Neural-network predictions for possibly hypothetical materials (not first-principles results).

crystal & space group & theory & remark & result \\
\hline
Lu3Pd on amorphous ZrO2 & - & ML-r2SCAN meta-GGA & a learned potential made the glass & unrelaxed work of separation 4.58 J/m² \\
Ba3MoN3 & P63/m & ML-r2SCAN meta-GGA & - & modulus of rigidity (G) 21.7 GPa \\
monoclinic Zn$_{7}$O$_{6}$S & P2$_{1}$ & ML-r2SCAN, quasi-harmonic to first order & - & mean linear thermal expansion coefficient at 300 K from r2SCAN 4.5 10⁻⁶/K \\
InGaSb (In content 75%)/InAsSb (Sb content 25%) heterojunction on a (001) InAs$_{0.75}$P$_{0.25}$ substrate & - & ML-HSE06+SOC & this method failed a lab check & valence band offset of the first layer with respect to the second layer 0.58 eV \\